To the reader: each result here is what a machine-learned model estimates the named functional would give, not a calculation or measurement. Some random noise has been added.

The ML-estimated hybrid DFT (HSE06) data give the binding energy E_b (positive if bound) for neutral defects for a pair made of Br at the As position and Sn at the Ga position in CuAu-I ordered InGaAs$_{2}$ (P-4m2, compositionally ordered alloy) as 0.1 eV.
ML-estimated hybrid DFT (HSE06) puts the association energy (neutral defects, positive = bound) for Ag on Ge's site next to interstitial H in diamond-cubic Ge (Fd-3m) at 1.1 eV.
The ML-estimated hybrid DFT (HSE06) data give the binding energy (neutral pair from neutral constituents, isolated defects minus complex) for gold on the germanium site next to nitrogen on the silicon site (Au_Ge–N_Si) in zinc-blende Si0.5Ge0.5 (chemically ordered alloy) as 1.4 eV.
The ML-estimated DFT (r2SCAN) number for the bulk-to-interface transfer energy (dopant energy at the best interface site minus that in the semiconductor) of the amorphous Al$_2$Mg$_2$O$_5$/Si(001) interface with S on the Si sublattice (remark: an idealized interface; a learned potential made the glass) is -0.5 eV.
According to ML-estimated r2SCAN+rVV10, the work of separation (relaxed, with the impurity staying on whichever surface gives the lower energy) for a film of Au(111) on NbSi$_2$(11-21) with 4.3e14 H atoms per square centimetre at the interface (remark: this method has passed no lab check, and failed one on pairs that react) equals about 2.4 J/m^2.
For the E_bind (isolated defects minus complex) for neutral pair from neutral constituents of As on O's site next to Ru on Al's site in theta-Al2O3 (C2/m), ML-estimated hybrid DFT (HSE06) yields 1.55 eV.
For a vacancy of Zn next to interstitial Nb in wurtzite ZnO (P63mc), the binding energy (positive if they attract) (between neutral defects) at the ML-estimated hybrid DFT (HSE06) level of theory is 7.73 eV.
For a vacancy of P next to F on P's site in zinc-blende InP (F-43m), the binding energy (positive if they attract) (between neutral defects) expected from ML-estimated hybrid DFT (HSE06) is about 1.5 eV.
The entry for the Cl_i defect at the plane of contact between Ca and SiGe(110) (remark: an idealized interface) records the ML-estimated DFT (r2SCAN) minimum segregation energy (interface minus semiconductor interior, at the most favourable site) as -6.3 eV.
Within ML-estimated hybrid DFT (HSE06), the pairing energy (energy cost of separating the pair) for neutral pair from neutral constituents for the antimony–sulfur complex (SbO–SO) in zinc monoxide (ZnO) comes to -0.4 eV.
The separation energy per unit area (after relaxation, impurity kept on the side that minimizes the energy) that ML-estimated DFT (r2SCAN) assigns to an interface holding 0.69 ML of B between Au(001) and CaWO$_4$(001) (remark: not checked against measurements) is 0.42 J/m^2.
Note that the ML-estimated DFT (r2SCAN) best-site segregation energy (interface minus semiconductor interior) for the Hf_i defect sitting between the Re film and the Si(001) surface (remark: an idealized interface) is about -3.6 eV.
Within the ML-estimated DFT (r2SCAN) approximation, the segregation energy per dopant atom for the TiPt$_8$/SiGe(110) heterointerface hosting interstitial Li (remark: an idealized interface) takes the value -0.8 eV.
